These calculated values have been blurred a little, so none is exact

indium phosphide, oxygen atom occupying a phosphorus lattice site adjacent to an oxygen atom occupying a phosphorus lattice site (OP–OP) | approximate HSE | trap level Et − Ev (+2/0) 0.39 eV
beta-silicon nitride, magnesium atom occupying a silicon lattice site adjacent to a hafnium atom occupying a silicon lattice site (MgSi–HfSi) | approximate HSE (remark: the host may rearrange around Hf_Si–Mg_Si(+1)) | trap level Et − Ev (+1/0) 0.46 eV
zinc blende boron nitride, boron monovacancy (VB) | approximate HSE (remark: v_B(-3) may not be converged) | trap level Et − Ev (-2/-3) 3.48 eV
4H-silicon carbide, vanadium atom occupying a silicon lattice site adjacent to an aluminum atom occupying a silicon lattice site | approximate HSE | trap level Et − Ev (0/-1) 2.09 eV
zinc-blende ZnSe [F-43m], Li on Zn's site next to N on Se's site | approximate HSE | trap level Et − Ev (-1/-2) 0.91 eV
diamond (carbon), hydrogen in an interstitial position adjacent to boron at a substitutional site (Hᵢ–B_C) | approximate HSE | trap level Et − Ev (-1/-2) 5.18 eV
rutile titanium dioxide [P4₂/mnm, tetragonal], niobium atom occupying a titanium lattice site adjacent to a gallium atom occupying a titanium lattice site (NbTi–GaTi) | approximate HSE (remark: sensitive to the host's soft mode) | trap level Et − Ev (+1/0) 0.18 eV
zinc blende boron arsenide, hydrogen in an interstitial position adjacent to a silicon atom occupying an arsenic lattice site (Hᵢ–Si_As) | approximate HSE | trap level Et − Ev (0/-2) 2.41 eV